Predictions of a model fitted to DFT for known or invented materials (not calculations):

| compound | symmetry | case | functional | remark | result |
|---|---|---|---|---|---|
| GaSiTe | R3̄m, No. 166 | - | ML-r2SCAN and r2SCAN+rVV10 | - | ε(0) 10.5 |
| GeHf₂O₆ | Cc, No. 9 | - | ML-r²SCAN | - | average linear thermal expansion coefficient at room temperature 5.1 ppm/°C |
| crystalline V₃NbN₄ in contact with amorphous HfO₂ | - | - | ML-r²SCAN | a learned potential made the glass | work per unit area to separate the interface without relaxation 1.79 J/m² |
| HgAgBr₃(101̄) slab | P2₁/m, No. 11 | - | ML-r2SCAN+rVV10 | - | surface energy 0.19 J/m² |
| EuMg₂Se₃(133̄) slab | Cc, No. 9 | - | ML-r2SCAN+rVV10 | - | surface energy 0.63 J/m² |
| scandium oxychloride(201) slab | P2₁3, No. 198 | from the bulk band edges | ML-r²SCAN | - | ionization energy 8.01 eV |
| Bi₂PtBa | P4/nmm, No. 129 | neutral Bi vacancy, Bi-rich growth conditions | ML-r2SCAN+rVV10 | - | energy of formation 0.84 eV |
| Ga₄SiS₄ | Pa3̄, No. 205 | - | ML-r²SCAN | - | hole effective mass 1.18 mₑ |
| MgSiP2 | I-42d | (110) surface, from the bulk band edges | ML-HSE06 | - | ionization energy 5.87 eV |
| Cu₃RhLa₂(202̄1) slab | P6/mmm, No. 191 | - | ML-r²SCAN | - | vacuum work function 2.99 eV |
| GaN(112̄0) (P6₃mc)/GaAs(100) (F4̄3m) interface | - | - | ML-r2SCAN+rVV10 | this method failed a lab check | work of separation W_sep 1.72 J/m² |
| Ba6As3O2 | I4/mmm | (001) surface | ML-RPBE | - | ΔE_N (RPBE) 0.90 eV |
| amorphous titanium-arsenic-antimony-tellurium (16 at.% Ti, 20 at.% As, 15 at.% Sb and 49 at.% Te) | - | - | ML-r2SCAN with HSE06's shift | a learned potential made the glass; this method failed a lab check | estimated band gap energy by the Tauc method 0.88 eV |
| SrZrO₃–NaNbO₃ heterointerface, (001) orientation, at the in-plane lattice constant of Sr₀.₅Pb₀.₅TiO₃ | - | - | an ML model of a dielectric-dependent hybrid + SOC | this method failed a lab check | E_v(SrZrO₃) - E_v(NaNbO₃) -0.39 eV |
| Au₃Ge₈(011̄2) slab | R3̄, No. 148 | - | ML-r2SCAN+rVV10 | - | vacuum work function 4.69 eV |
| SrZn2P2 | I4/mmm | (114) surface, from the bulk band edges | ML-r²SCAN | - | ionization energy 3.78 eV |